AgBiSnS$_{4}$ (silver bismuth tin sulfide) in #82 was studied in ML-DFT-HSE06, where its high-frequency relative permittivity equals 7.15. Within ML-DFT-HSE06, Mn$_{7}$GePdF$_{34}$ in #164 is found to have a high-frequency relative permittivity of 2.84. AgCuGaF$_{6}$ (silver copper gallium fluoride) in #163 was studied in ML-DFT-HSE06, where its high-frequency relative permittivity equals 2.32. Y$_{2}$Ge$_{2}$O$_{7}$ in #55 was studied in ML-PBE0, where its high-frequency relative permittivity equals 3.56. Within ML-r²SCAN+U and HSE06, A-type Sm$_{2}$O$_{3}$ is found to have a high-frequency relative permittivity of 4.10. Pb$_{2}$IrTeO$_{6}$ in #12 was studied in ML-r²SCAN+U and HSE06, where its high-frequency relative permittivity equals 7.00. Bi$_{3}$P$_{2}$F$_{3}$ in #12 was studied in ML-r²SCANh, where its high-frequency relative permittivity equals 8.8. C$_{4}$H$_{6}$O$_{3}$S$_{2}$ in #14 was studied in ML-r²SCAN and r²SCAN+rVV10, where its high-frequency relative permittivity equals 2.94. Mn4AlGaSb2O12 in P21/c was studied in ML-DFT-HSE06, where its high-frequency relative permittivity equals 3.99. Within ML-r²SCAN+U and HSE06, KBa5Fe7O16 in I-4 is found to have a high-frequency relative permittivity of 3.85. Ba2Ti3O8 in C2/m was studied in ML-DFT-HSE06, where its high-frequency relative permittivity equals 4.12. Within ML-DFT-r2SCAN, KBa$_{4}$AuS$_{4}$ (potassium barium gold sulfide) in #139 is found to have a r2SCAN electronic dielectric constant of 4.79. NaAgZrS$_{3}$ (sodium silver zirconium sulfide) in #11 was studied in ML-r²SCAN and r²SCAN+rVV10, where its high-frequency relative permittivity equals 6.65. CsFeF$_{4}$ (cesium iron fluoride) in #123 was studied in ML-DFT-r2SCAN, where its high-frequency relative permittivity equals 2.53. MgPb(CO3)2 in R-3 was studied in ML-r²SCAN+U and HSE06, where its high-frequency relative permittivity equals 3.22. Within ML-DFT-r2SCAN, Tl$_{2}$PbUSe$_{4}$ (thallium lead uranium selenide) in #10 is found to have a r2SCAN electronic dielectric constant of 9.3. Ba2ZnCrWOF6 in C2/m was studied in ML-r²SCAN+U and HSE06, where its high-frequency relative permittivity equals 3.49. Within ML-r²SCAN and r²SCAN+rVV10, RbSr2AsI2 in Pmmn is found to have a high-frequency relative permittivity of 4.25. Within ML-DFT-r2SCAN, Rb$_{4}$Mg$_{3}$Zn$_{3}$H$_{16}$ (rubidium magnesium zinc hydride) in #164 is found to have a r2SCAN electronic dielectric constant of 3.20. Ag$_{2}$CdF$_{4}$ (silver cadmium fluoride) in #65 was studied in ML-DFT-HSE06, where its high-frequency relative permittivity equals 2.60. Within ML-DFT-r2SCAN, ordered ZnTe$_{0.25}$Se$_{0.75}$ in #121 is found to have a high-frequency relative permittivity of 6.77. Mg3Nb2O8 in Cmce was studied in ML-DFT-r2SCAN, where its high-frequency relative permittivity equals 3.40. Y$_{3}$Hf$_{6}$B$_{7}$N$_{2}$O$_{24}$ in #4 was studied in ML-DFT-HSE06, where its high-frequency relative permittivity equals 3.75. LaGa$_{3}$O$_{6}$ (lanthanum gallium oxide) in #142 was studied in ML-DFT-r2SCAN, where its high-frequency relative permittivity equals 3.86. BiMnO(PO$_{4}$) in #14 was studied in ML-r²SCAN+U and HSE06, where its high-frequency relative permittivity equals 3.60. Within ML-DFT-HSE06, PrLu$_{3}$Mg$_{3}$GeO$_{16}$ in #2 is found to have a high-frequency relative permittivity of 3.40. Within ML-DFT-r2SCAN, CuBe2BS4 in I-42m is found to have a r2SCAN electronic dielectric constant of 6.09. Ga$_{2}$PtO$_{4}$F$_{2}$ in #62 was studied in ML-DFT-r2SCAN, where its high-frequency relative permittivity equals 4.15. CsU$_{2}$O$_{6}$ (cesium uranium oxide) in #74 was studied in ML-DFT-HSE06, where its high-frequency relative permittivity equals 3.95. Zn$_{3}$(AsO$_{4}$)$_{2}$ in #14 was studied in ML-DFT-r2SCAN, where its high-frequency relative permittivity equals 3.25. Sr7CaNb8P8O48 in R3 was studied in ML-r²SCANh, where its high-frequency relative permittivity equals 3.28. K$_{2}$Ac$_{4}$Zr$_{6}$O$_{19}$ (potassium actinium zirconium oxide) in #12 was studied in ML-DFT-r2SCAN, where its high-frequency relative permittivity equals 4.05.